Approximate values: calculated results with some random noise added.

For N on O's site next to Nb on Sn's site in rutile SnO2 (P42/mnm), the binding energy Eb for neutral defects (positive = bound) at the approximate DFT-HSE06 level of theory is 1.1 eV.
Estimated (1+/0) donor level above the valence band for Sn_C–Sn_C in diamond (C) (remark: Sn_C–Sn_C(+1) may not be converged; Sn_C–Sn_C(0) may not be converged) (approximate DFT-r2SCAN): 1.43 eV.
System: F as an interstitial at the interface of In0.25Ga0.75As on GaAs(001) (0.78×10¹⁴ per cm²); functional: approximate DFT-r2SCAN; interfacial segregation energy relative to bulk GaAs: about -0.23 eV.
The approximate DFT-r2SCAN functional places the ΔEm for 3D migration for Li_i migration in ordered zinc-blende SiGe (singly positive) at 0.29 eV.
With exchange and correlation described by approximate r2SCAN+rVV10 with HSE06 band edges, the Schottky barrier Φp for P6/mmm LaCu2(10-10) on P42/mnm GeO2(100) (remark: this method failed a lab check: a barrier's change between two metals on one substrate) is 4.13 eV.
The approximate DFT-HSE06 prediction for the interfacial segregation energy relative to bulk GaAs of Te_As at the AlAs/GaAs(001) interface (1.56×10¹⁴ per cm²) is 0.0 eV.
Approximate DFT-r2SCAN puts the (1+/0) donor level above the valence band for Sr on Hf's site next to Ta on Hf's site in monoclinic HfO2 (P21/c) (remark: the host may rearrange around Sr_Hf–Ta_Hf(+1)) at about 0.1 eV.
For diffusion of the Zr_Ta-V_Ta complex in bcc Ta, the solute–vacancy binding energy Eb (Eb > 0 for attraction) expected from approximate DFT-r2SCAN is about 0.44 eV.
In approximate DFT-HSE06, the (0/2−) transition level above the valence band associated with O_i–C_Si in 4H-SiC (P63mc, hexagonal) (remark: C_Si–O_i can rearrange into a lower defect; at or just beyond a band edge in HSE06) is about 2.94 eV.
For reference, the approximate r2SCAN+rVV10 with HSE06 band edges Schottky barrier Φp for KDyS2(0001) [R-3m] covered by NiMnSb(111) [F-43m] (remark: this method failed a lab check: a barrier's change between two metals on one substrate; 4f levels left out) is 0.45 eV.
